Estimates, from a fitted model

Each compound, then its ML-estimated Young's modulus [GPa]
Ti0.99Ni0.01N [Fm-3m]: 461
SrFe2As1.79P0.21: 97
HfN0.97P0.03: 405
Co2DySn2 [#139]: 132
Dy3Nb0.52Ta0.48O7: 200
Ag3NaSe2: 35.0
Al0.8Co6.32N0.836S0.044: 198
LuTiPd: 97